Estimates, from a fitted model

# ML-estimated ion-clamped dielectric constant; ML-estimated linear expansion coefficient [10⁻⁶/K]; ML-estimated heat of formation [eV/atom]; ML-estimated energy gap [eV]
Hf₀.₆Gd₀.₄Se₁.₉ = 8.5 10.5 -1.6 0.95
cubic Mn₂Fe₂O₇ (Fd3̄m) = 7.5 7.7 -1.8 1.29
Sr₂Br₂O = 3.15 21.3 -2.8 4.96
Ag₂Se₄SiZn = 6.5 7.3 -0.48 2.36
Pb₀.₇Br₀.₃O = 5.1 22.6 -1.0 2.60
K2LaI2Cl3 = 3.28 30.6 -2.2 4.79
LaSrGaS₄ = 5.5 13.1 -1.9 3.20
Cu4PBr4N3 = 5.1 18.3 -0.14 2.31
K3Sc2Br9 = 3.18 29.2 -2.0 3.79
CsNa2AlBr6 = 2.74 37.6 -1.8 5.38
Hf7O8N4 = 5.3 6.4 -3.2 3.71
Fe0.22Mg0.78O = 3.40 11.2 -2.7 3.40
LiClO3 = 2.49 44.1 -0.78 8.09
Sr₂Zn₂Fe₁₂O₂₂ = 5.2 9.2 -1.9 1.81
K4Os2OCl10 = 4.22 33.3 -1.4 1.42
cubic Ag₀.₆₅Rb₀.₃₅F (Fm3̄m) = 2.52 26.4 -1.7 3.82
CoBr = 4.90 24.6 -0.48 2.18
Cr₂CdTe₄ = 10.4 8.4 -0.45 0.68
cubic Cd₀.₆Ba₀.₄Te (F4̄3m) = 7.5 13.9 -1.1 1.84
KCd₀.₀₁Mg₀.₉₉F₃ = 1.93 17.7 -3.6 10.89
Sn₂Bi₂Te₄Se = 33.9 18.1 -0.32 0.32
Sc₀.₀₈Al₀.₉₂N = 4.33 4.5 -1.7 5.69
CoH₂BrO₂ = 3.36 19.1 -1.0 2.97
Cs4CdBr6 = 2.78 36.7 -1.9 4.80